# Learned estimates of DFT results for known or invented materials (not calculations)

* Pm-3m AuZn(100) on P-1 HfZrO4(001) [baddeleyite (001)]: ML-r2SCAN+rVV10 with HSE06 band edges (remark: this method failed a lab check) n-type Schottky barrier height 1.0 eV
* gold [Fm-3m], dilute Zr impurity: ML-r2SCAN enthalpy of solution from the pure element -1.8 eV
* Rh9La2Ca(0001) [R-3m]: ML-r2SCAN workfunction 2.6 eV
* CaZnGa2Ge2I14 [R3]: ML-HSE06 predicted bandgap 2.9 eV
* InGaAs2 (001) with a Nb3Ga overlayer: ML-r2SCAN with HSE06 band edges (remark: this method failed a lab check) n-type Schottky barrier height -0.1 eV
* amorphous Tm0.9Hf0.1O1.55 on 4H-SiC: ML-r2SCAN with hybrid band edges (remark: a learned potential made the glass; this method failed a lab check; 4f levels left out) CBO (Tm0.9Hf0.1O1.55 minus 4H-SiC) 0.1 eV
* Mg5TeSe4 [I-4m2], V_{Se}×, Se-rich growth conditions: ML-r2SCAN+rVV10 formation enthalpy 4.5 eV
* Na2NiO2 [I4/mmm]: ML-r2SCAN+U and HSE06 static dielectric constant ε_0 5.8
* amorphous Ge55As28Te17: ML-r2SCAN with HSE06's shift (remark: a learned potential made the glass; this method failed a lab check) predicted Tauc bandgap E_g 0.4 eV
* TbOBr [R-3m], (0001) surface: ML-r2SCAN (remark: 4f levels left out) VBM depth below vacuum 7.4 eV
* Ge0.28125Si0.71875–Ge0.8125Si0.1875 heterointerface on Si(001): ML-HSE06 + spin-orbit coupling (remark: this method failed a lab check) VBO (Si0.71875Ge0.28125 relative to Si0.1875Ge0.8125) -0.6 eV
* Ti2CrTe4 [C2/m]: ML-PBEsol predicted bandgap 0.0 eV
* PdFeTaO6 [P42nm], (100) surface: ML-r2SCAN+U VBM depth below vacuum 7.5 eV
* RaGeO3 [P63/mmc], I_{O}, under the most favorable growth conditions for the defect: ML-r2SCAN with HSE06 band edges (remark: further charges may be stable) defect formation energy at mid-gap 4.0 eV
* Nb2CS2 contact to 1L BiOI: ML-r2SCAN+rVV10 with HSE06 band edges (remark: this method failed a lab check) n-type Schottky barrier height 0.9 eV
* rock salt-type TiC (001)–Al3Sc (111) interface: ML-r2SCAN+rVV10 (remark: this method failed a lab check) interfacial work of separation 2.3 J m-2